Machine-learning estimates, not calculations

crystal; theory; remark; result
tantalum diboride (10-11) (P6/mmm)/magnesium (10-10) (P63/mmc); estimated r2SCAN+rVV10; -; work of separation per unit area 1.83 J m-2
Pm-3m BaMoO3(110) on P-3m1 Sm2O2Se(01-11); estimated r2SCAN+rVV10; this method failed a lab check: work of separation; work of separation per unit area 1.32 J m-2
technetium (0001) (P63/mmc)/pentatitanium trisilicide (0001) (P63/mcm); estimated r2SCAN+rVV10; -; work of separation per unit area 4.92 J m-2
Zr9S2 (101) (I41/amd)/lead(II) oxide (100) (Pbcm); estimated r2SCAN+rVV10; this method failed a lab check: work of separation; work of separation per unit area 1.39 J m-2
P63/mmc NiAs(10-10) on R-3m RbLuSe2(10-14); estimated r2SCAN+rVV10; this method failed a lab check: work of separation; work of separation per unit area 0.51 J m-2
FeB-type titanium monosilicide (110)/niobium (110) interface; estimated r2SCAN+rVV10; this method has passed no lab check, and failed one on pairs that react; interface separation energy 3.46 J m-2
platinum silicide (011) (Pnma)/IrGe (001) (Pnma); estimated r2SCAN+rVV10; -; work of separation per unit area 3.39 J m-2
copper dialuminide (110) (I4/mcm)/tantalum (110) (Im-3m); estimated r2SCAN+rVV10; -; work of separation per unit area 3.88 J m-2
Fm-3m Ir(111) on P42/ncm AuI(001); estimated r2SCAN+rVV10; this method failed a lab check: work of separation; work of separation per unit area 0.68 J m-2
mercuric fluoride (111) (Fm-3m)/beryllium telluride (111)B (F-43m); estimated r2SCAN+rVV10; -; work of separation per unit area 1.84 J m-2
niobium nitride (10-12) (P-6m2)/potassium magnesium fluoride (110) (Pm-3m); estimated r2SCAN+rVV10; this method failed a lab check: work of separation; work of separation per unit area 1.44 J m-2
FeAl6 (111) (Cmcm)/titanium monoxide (001) (C2/m); estimated r2SCAN+rVV10; -; work of separation per unit area 2.18 J m-2
R-3m PtTe(0001) on Cmcm NiB(010); estimated r2SCAN+rVV10; -; work of separation per unit area 1.19 J m-2
I4/mcm Ta2Ni(211) on Pm-3m NbRh3(100); estimated r2SCAN+rVV10; -; work of separation per unit area 5.33 J m-2
LaPb3 (111) (Pm-3m)/magnesium diboride (0001) (P6/mmm); estimated r2SCAN+rVV10; -; work of separation per unit area 2.45 J m-2
LiTl (111) (Pm-3m)/potassium peroxide (111) (Cmce); estimated r2SCAN+rVV10; this method failed a lab check: work of separation; work of separation per unit area 1.07 J m-2
indium (110) (I4/mmm)/rubidium hydride (110) (Fm-3m); estimated r2SCAN+rVV10; this method failed a lab check: work of separation; work of separation per unit area 0.69 J m-2
cadmium (0001) (P63/mmc)/SrHg (111) (Pm-3m); estimated r2SCAN+rVV10; -; work of separation per unit area 1.3 J m-2
divanadium carbide (010) (Pbcn)/zinc metagermanate (0001) (R-3); estimated r2SCAN+rVV10; this method failed a lab check: work of separation; work of separation per unit area 1.97 J m-2
Im-3m V(110) on C2/c SrGeO3(10-1); estimated r2SCAN+rVV10; this method failed a lab check: work of separation; work of separation per unit area 2.41 J m-2
boron arsenide (110) (F-43m)/chromium sulfide bromide (001) (Pmmn); estimated r2SCAN+rVV10; -; work of separation per unit area 0.32 J m-2
Fm-3m Co2MnGe(100) on Pm-3m Ti3AlC(100); estimated r2SCAN+rVV10; -; work of separation per unit area 5.81 J m-2
Ni3Ge (110) (Pm-3m)/zirconium digermanide (010) (Cmcm); estimated r2SCAN+rVV10; -; work of separation per unit area 3.97 J m-2
iridium oxide (110) (P42/mnm)/CsHgF3 (100) (Pm-3m); estimated r2SCAN+rVV10; this method failed a lab check: work of separation; work of separation per unit area 1.72 J m-2
I4/mmm TiAl3(101) on Pmn21 Cu2CdSiS4(010); estimated r2SCAN+rVV10; this method failed a lab check: work of separation; work of separation per unit area 1.66 J m-2
Pd(001) on Ti2N(110) (anti-rutile structure); estimated r2SCAN+rVV10; this method has passed no lab check, and failed one on pairs that react; interface separation energy 4.49 J m-2
P63/m Ti3Se4(10-10) on Pm-3m TmIn3(100); estimated r2SCAN+rVV10; -; work of separation per unit area 1.42 J m-2
N-ended δ-MoN-type molybdenum mononitride (11−20)/vanadium (110) interface; estimated r2SCAN+rVV10; this method has passed no lab check, and failed one on pairs that react; interface separation energy 4.71 J m-2
ruthenium diphosphide (001) (Pnnm)/silver cobalt oxide (0001) (P63/mmc); estimated r2SCAN+rVV10; -; work of separation per unit area 2.2 J m-2
molybdenum diphosphide (010) (Cmc21)/Ge2ON2 (010) (Cmc21); estimated r2SCAN+rVV10; this method failed a lab check: work of separation; work of separation per unit area 2.36 J m-2
barium hydride chloride (001) (P4/nmm)/sodium fluoride (100) (Fm-3m); estimated r2SCAN+rVV10; -; work of separation per unit area 0.33 J m-2
dicobalt silicide (101) (Pnma)/VTc (111) (Pm-3m); estimated r2SCAN+rVV10; -; work of separation per unit area 5.01 J m-2